Estimated by a model fitted to DFT

* CdO(100)/Cu₃PSe₄(010): surrogate r²SCAN+rVV10 work of separation per unit area 0.55 J m-2
* RbAu(110)/SrTiO₃(110): surrogate r²SCAN+rVV10 work of separation per unit area 0.88 J m-2
* Zr(0001) on HfO2(001) (tetragonal zirconia structure): surrogate r²SCAN+rVV10 (remark: this method failed a lab check: a work of adhesion's change between two substrates) interface separation energy 2.42 J m-2
* I4/mmm Pt2Si(101) on Fm-3m Ni(110): surrogate r²SCAN+rVV10 work of separation per unit area 3.99 J m-2